crystal  theory  remark  density [g/cm³]
amorphous Ta27Y26Ti26Zr21 oxide  ML-r²SCAN+rVV10  a learned potential made the glass  5.92
Nb-Zr-Ti-O glass (cation ratio Nb:Zr:Ti = 79:14:7)  ML-r²SCAN+rVV10  a learned potential made the glass  4.37
amorphous Ti41Hf33Ir26 oxide  ML-r²SCAN+rVV10  a learned potential made the glass  7.15
amorphous Hf92Si8 oxynitride with 7% N  ML-r²SCAN+rVV10  a learned potential made the glass  9.08